Estimated by a model fitted to DFT

| Formula | Symmetry | System | Method | Remark | Result |
|---|---|---|---|---|---|
| rhombohedral LaAlO3 | R-3c | complex of hafnium at an aluminum site and iodine replacing an oxygen atom | surrogate HSE06 | shallow levels aren't counted | transition level above valence band (+4/+2) 0.53 eV |
| hafnon, HfSiO4 | - | Y on the Hf site beside a K_Si substitution | ML-HSE06 | shallow levels aren't counted | E(-3/-4) − E_VBM 3.37 eV |
| bixbyite In2O3 | - | Sc atom occupying an In site beside La substituting for In | estimated HSE06 | shallow levels aren't counted | +1/0 level relative to the VBM 0.51 eV |
| zinc-blende GaP | F-43m | 1NN complex of interstitial Li with substitutional C on the Ga site | ML-HSE06 | shallow levels aren't counted | +2/0 ionization level above the VBM 1.07 eV |